Estimated by a model fitted to DFT

Calculations on W(111) (Im3̄m) covered by LuMg(111) (Pm3̄m) with ML-predicted r²SCAN+rVV10 yield a W_sep of 3.85 J/m2.
With ML-predicted r²SCAN+rVV10, we obtain for BaNb₄O₆(001) (P4/mmm) covered by ZrRu(110) (Pm3̄m) a W_sep of 1.99 J/m2.
With ML-predicted r²SCAN+rVV10, we obtain for TbHg(100) (Pm3̄m) covered by Co₂MnSn(100) (Fm3̄m) a W_sep of 3.62 J/m2.
With ML-predicted r²SCAN+rVV10, we obtain for CaZn₂As₂(0001) (P3̄m1) covered by CaSe(100) (Fm3̄m) a W_sep of 0.58 J/m2.
Calculations on Lu₂Ti₂O₇(110) (Fd3̄m) covered by CoAl(110) (Pm3̄m) with ML-predicted r²SCAN+rVV10 (remark: this method failed a lab check: work of separation) yield a W_sep of 1.06 J/m2.
With ML-predicted r²SCAN+rVV10, we obtain for P63/mmc Sr(0001) on Pm-3m YAg(111) a W_sep of 1.38 J/m2.
With ML-predicted r²SCAN+rVV10, we obtain for MgSe(100) (Fm3̄m) covered by TaN(112̄0) (P6̄2m) (remark: this method failed a lab check: work of separation) a W_sep of 0.47 J/m2.
Calculations on La₃TaO₇(001) (Cmcm) covered by FePd(001) (P4/mmm) with ML-predicted r²SCAN+rVV10 (remark: this method failed a lab check: work of separation) yield a W_sep of 1.66 J/m2.
Calculations on ScNi₂(111) (Fd3̄m) covered by LaRh₂(111) (Fd3̄m) with ML-predicted r²SCAN+rVV10 yield a W_sep of 3.47 J/m2.
Calculations on Im-3 CoSb3(110) on F-43m TmNiSb(110) with ML-predicted r²SCAN+rVV10 yield a W_sep of 2.19 J/m2.
With ML-predicted r²SCAN+rVV10, we obtain for Cu₂O(111) (Pn3̄m) covered by ErSb(100) (Fm3̄m) (remark: this method failed a lab check: work of separation) a W_sep of 1.67 J/m2.
Calculations on Ti₃AlC₂(0001) (P6₃/mmc) covered by NbN(100) (Fm3̄m) with ML-predicted r²SCAN+rVV10 yield a W_sep of 3.61 J/m2.
With ML-predicted r²SCAN+rVV10, we obtain for In(101)/NaCl(001) (remark: this method failed a lab check: a work of adhesion's change between two substrates) a W_sep of 0.27 J/m2.
With ML-predicted r²SCAN+rVV10, we obtain for TiC(100) (Fm3̄m) covered by MoB₂(101̄4) (R3̄m) a W_sep of 2.93 J/m2.
With ML-predicted r²SCAN+rVV10, we obtain for F-43m ZnTe(100) on Fm-3m LiF(100) a W_sep of 0.27 J/m2.
With ML-predicted r²SCAN+rVV10, we obtain for PaAs(100) (Fm3̄m) covered by TiAlN₂(001) (P4/mmm) [rock salt (100)] a W_sep of 1.9 J/m2.
Calculations on P63/m Nb3Se4(11-20) on P42/nmc ZrO2(001) with ML-predicted r²SCAN+rVV10 (remark: this method failed a lab check: work of separation) yield a W_sep of 0.91 J/m2.
With ML-predicted r²SCAN+rVV10, we obtain for P6222 NbSi2(0001) on P63mc AlN(11-20) (remark: this method failed a lab check: work of separation) a W_sep of 2.29 J/m2.
Calculations on I41/a CaMoO4(001) on Pnma TcP3(100) with ML-predicted r²SCAN+rVV10 yield a W_sep of 0.42 J/m2.
With ML-predicted r²SCAN+rVV10, we obtain for BaCO₃(100) (Pnma) covered by InSb(111)A (F4̄3m) a W_sep of 0.45 J/m2.
Calculations on Nb₃Si(100) (P4₂/n) covered by NbB₂(112̄0) (P6/mmm) with ML-predicted r²SCAN+rVV10 yield a W_sep of 4.55 J/m2.
With ML-predicted r²SCAN+rVV10, we obtain for Fm-3m Ag(111) on I4/mcm Mo5Ge3(110) a W_sep of 2.5 J/m2.
With ML-predicted r²SCAN+rVV10, we obtain for MnAs(101̄0) (P6₃/mmc) covered by Ir(111) (Fm3̄m) a W_sep of 2.96 J/m2.
With ML-predicted r²SCAN+rVV10, we obtain for Ir(111) (Fm3̄m) covered by Cu₃Ge(100) (Pmmn) a W_sep of 4.5 J/m2.